compound, space group, method, daylight transmittance of a 10 nm film [%]
MgAl4Si2Pd8Ru4, "P21/m, No. 11", ML-r2SCAN meta-GGA, 24.9
HfZnIr, "Imma, No. 74", ML-r2SCAN meta-GGA, 25.6
Sc21Ti3In4Si8, P3m1, ML-r2SCAN meta-GGA, 28.1
Sc2GaNiPt, "Immm, No. 71", ML-r2SCAN meta-GGA, 27.4